1. palladium in Fm-3m, Fe in dilute solid solution: ML-r2SCAN solution enthalpy referenced to the pure solute element -0.81 eV
2. a-La0.49Hf0.3Y0.21O0.86N0.53: ML-r2SCAN+rVV10 (remark: a learned potential made the glass) material density 6.89 g/cc